{"compound": "rhombohedral P4Te3", "space_group": "#166", "system": "P_i migration, path: the easiest", "method": "ML-r2SCAN+rVV10 on a learned potential's paths", "migration barrier [eV]": 0.64}
{"compound": "interface between Ni(111) and LaScO3(001)", "method": "ML-r2SCAN+rVV10 with HSE06 band edges", "electron barrier [eV]": 2.46}
{"compound": "SnSe monolayer contacted by Ag(100)", "method": "ML-r2SCAN+rVV10 with HSE06 band edges", "remark": "this method failed a lab check", "electron barrier [eV]": 0.58}
{"compound": "Fm-3m Pt(111) on F-43m AlSb(110)", "method": "ML-r2SCAN+rVV10 with HSE06 band edges", "remark": "this method failed a lab check", "electron barrier [eV]": 0.87}
{"compound": "NdZn(100) [Pm-3m]/RbPrSe2(0001) [R-3m] stack", "method": "ML-r2SCAN+rVV10 with HSE06 band edges", "remark": "this method failed a lab check; 4f levels left out", "electron barrier [eV]": 2.12}
{"compound": "orthorhombic Ba4GaAs5", "space_group": "#64", "method": "ML-HSE06", "electronic permittivity": 8.8}
{"compound": "In4AsSeBr4", "space_group": "P-1", "method": "ML-r2SCAN", "bulk modulus [GPa]": 13.6}
{"compound": "tetragonal SrGaAl", "space_group": "#129", "method": "ML-r2SCAN", "bulk modulus [GPa]": 43.6}
{"compound": "monoclinic Pd4AgSe", "space_group": "#11", "method": "ML-r2SCAN", "bulk modulus [GPa]": 132}
{"compound": "Pd(001) on ThO2(111) (fluorite structure)", "method": "ML-r2SCAN+rVV10 with HSE06 band edges", "electron barrier [eV]": 3.06}
{"compound": "non-crystalline SnO2-In2O3-SiO2-ZnO (14.2 mol% SiO2, 13.1 mol% ZnO and 9.3 mol% In2O3, balance SnO2)", "method": "ML-r2SCAN+rVV10", "remark": "a learned potential made the glass", "formation energy [eV/atom]": -1.89}
{"compound": "non-crystalline HfO2-SiO2-Al2O3 (38.5 mol% SiO2 and 4.2 mol% Al2O3, balance HfO2)", "method": "ML-r2SCAN+rVV10", "remark": "a learned potential made the glass", "density [g/cm³]": 6.21}
{"compound": "Hg0.4375Mg0.5625Se/AlAs0.6875Sb0.3125 on ZnTe(001)", "method": "ML-HSE06 + SOC", "remark": "this method failed a lab check", "electron barrier from the first layer into the second [eV]": 0.79}
{"compound": "orthorhombic Zr4AgN", "space_group": "#74", "method": "ML-r2SCAN", "resistivity at 300 K [μΩ cm]": 71}
{"compound": "triclinic C12H24N10O8Zn", "space_group": "#2", "method": "ML-r2SCAN+rVV10", "shear modulus [GPa]": 7.6}
{"compound": "monoclinic P2Te2O9", "space_group": "#14", "system": "Se-on-P substitution (Se_P)", "method": "ML-DD-RSH-CAM", "remark": "further charges may be stable", "transition level above valence band (+1/0) [eV]": 3.75}
{"compound": "Cs2MnTe2", "space_group": "Ibam", "system": "at 300 K", "method": "ML-r2SCAN+rVV10", "isotopically pure lattice thermal conductivity [W/(m K)]": 0.74}
{"compound": "orthorhombic Gd2WO6", "space_group": "#29", "method": "ML-PBEsol", "energy of formation [eV per atom]": -3.07}
{"compound": "orthorhombic WO2Cl2", "space_group": "#26", "system": "H in an interstitial position (H_i), at the allowed chemical potentials that minimize its formation energy", "method": "ML-r2SCAN+rVV10 with HSE06 band edges", "remark": "further charges may be stable", "formation energy with Fermi level in mid gap [eV]": -0.27}
{"compound": "non-crystalline ZrO2-Y2O3-La2O3 (21.7 mol% Y2O3 and 18.2 mol% La2O3, balance ZrO2)", "method": "ML-r2SCAN with HSE06's shift", "remark": "a learned potential made the glass; this method failed a lab check", "predicted Tauc gap [eV]": 5.24}
{"compound": "monoclinic Na3GeVSi3O12", "space_group": "#9", "method": "ML-DD-RSH-CAM with spin-orbit coupling", "predicted band gap [eV]": 6.74}
{"compound": "Mo(110) on O-ended PdCoO2(0001) (delafossite structure)", "method": "ML-r2SCAN+rVV10", "remark": "this method failed a lab check", "work of separation [J/m²]": 4.39}
{"compound": "TmMg6Si2", "space_group": "P4/mmm", "method": "ML-r2SCAN", "shear modulus [GPa]": 36.6}
{"compound": "rhombohedral Ca3N2", "space_group": "#167", "system": "for T = 300 K", "method": "ML-r2SCAN", "isotopically pure lattice thermal conductivity [W/(m K)]": 7.9}
{"compound": "trigonal BAs3N", "space_group": "#149", "system": "As-site vacancy (V_As), at the allowed chemical potentials that minimize its formation energy", "method": "ML-r2SCAN with HSE06 band edges", "remark": "further charges may be stable", "formation energy with Fermi level in mid gap [eV]": 2.52}
{"compound": "tetragonal Mg12In3Ga", "space_group": "#123", "method": "ML-r2SCAN", "predicted band gap [eV]": 0.00}
{"compound": "SrPdPtGa5", "space_group": "Imm2", "method": "ML-r2SCAN", "plasma frequency [eV]": 5.04}
{"compound": "CaEuNi12Ge4Sb4", "space_group": "P-6m2", "method": "ML-r2SCAN", "predicted band gap [eV]": 0.00}
{"compound": "interface between W(110) and MoO2(010)", "method": "ML-r2SCAN+rVV10", "remark": "this method failed a lab check", "work of separation [J/m²]": 3.19}
{"compound": "CaMg2MoO6", "space_group": "R3", "method": "ML-r2SCAN", "static permittivity": 16.7}
{"compound": "tetragonal GeF4", "space_group": "#139", "method": "ML-HSE06", "predicted band gap [eV]": 6.25}
{"compound": "orthorhombic V2MoB4", "space_group": "#71", "method": "ML-r2SCAN", "plasma frequency [eV]": 5.08}